# Properties predicted by machine learning for possibly hypothetical materials (not simulated directly)

## amorphous Si91Sc9 oxynitride with 23% N
ML-r2SCAN results
remark: a learned potential made the glass
estimated Eg including tail states: 3.41 eV

## Y2O3-SrO-SiO2 glass (molar ratio 27.4:36.9:35.7)
ML-r2SCAN results
remark: a learned potential made the glass
estimated Eg including tail states: 4.15 eV

## S38Ge27Se18Si13Sb4 glass
ML-HSE06 results
remark: a learned potential made the glass
estimated E_gap (excl. tail states): 2.38 eV

## Te81Sb14As5 glass
ML-r2SCAN+D3 results
remark: a learned potential made the glass
estimated E_gap (excl. tail states): 0.85 eV

## amorphous Sb20Sn8Te72
ML-r2SCAN+D3 results
remark: a learned potential made the glass
estimated E_gap (excl. tail states): 0.86 eV

## amorphous Ge16Sb15S69
ML-r2SCAN+D3 results
remark: a learned potential made the glass
estimated E_gap (excl. tail states): 2.12 eV

## Se84As12Ge4 glass
ML-HSE06 results
remark: a learned potential made the glass
estimated E_gap (excl. tail states): 2.21 eV

## Al2O3-SiO2-Y2O3-SrO glass (molar ratio 28.5:45.3:17.5:8.8)
ML-HSE06 results
remark: a learned potential made the glass
estimated Eg including tail states: 5.53 eV

## amorphous Si56Al30Ta14 oxynitride with 25% N
ML-HSE06 results
remark: a learned potential made the glass
estimated Eg including tail states: 3.87 eV

## Si0.8Sc0.2O1.09N0.54 glass
ML-HSE06 results
remark: a learned potential made the glass
estimated Eg including tail states: 4.30 eV

## Si0.9Ti0.1O1.31N0.46 glass
ML-HSE06 results
remark: a learned potential made the glass
estimated Eg including tail states: 3.26 eV

## SiO2-Ta2O5-CaO glass (molar ratio 72.8:15.6:11.6)
ML-HSE06 results
remark: a learned potential made the glass
estimated Eg including tail states: 5.11 eV